Zr<sub>2</sub>Pd<sub>4</sub>In<sub>3</sub> (P-3m1, trigonal)
functional: ML-r2SCAN, from the Fermi surface
⟨ω<sub>p</sub>⟩: 3.20 eV

InSb/In<sub>0.5625</sub>Ga<sub>0.4375</sub>Sb heterojunction, pseudomorphic on CdTe(001)
functional: ML-HSE06 + spin-orbit coupling
remark: this method failed a lab check
valence band lineup (InSb measured from In<sub>0.5625</sub>Ga<sub>0.4375</sub>Sb): -0.01 eV

BaMgSi (Pnma, orthorhombic), Ba and Mg on each other's sites, charge: 0
functional: ML-r²SCAN
formation energy of a close antisite pair: 1.92 eV

C18H17NO (P-1), interstitial N
functional: ML-HSE06
remark: further charges may be stable
E(0/+) - E<sub>VBM</sub>: 0.70 eV

MgSe2O5 (Pbcn), interstitial Cu
functional: ML-r2SCAN with HSE06 band edges
remark: further charges may be stable
E(0/+) - E<sub>VBM</sub>: 2.88 eV

In<sub>0.125</sub>Ga<sub>0.875</sub>Sb/InAs<sub>0.75</sub>Sb<sub>0.25</sub> heterojunction, pseudomorphic on Al<sub>0.3125</sub>Ga<sub>0.6875</sub>Sb(001)
functional: ML-HSE06 + spin-orbit coupling
remark: this method failed a lab check
conduction band lineup (InAs<sub>0.75</sub>Sb<sub>0.25</sub> measured from In<sub>0.125</sub>Ga<sub>0.875</sub>Sb): -0.74 eV

Mg<sub>3</sub>Mo<sub>7</sub>O<sub>24</sub>(01-1) slab (P-1, triclinic), from the bulk band edges
functional: ML-HSE06
ionization potential (IP): 9.29 eV

Er<sub>3</sub>CrGa<sub>8</sub>Co<sub>3</sub>Pd<sub>3</sub>(110) slab (C222<sub>1</sub>, orthorhombic)
functional: ML-r²SCAN
surface energy γ: 1.48 J m-2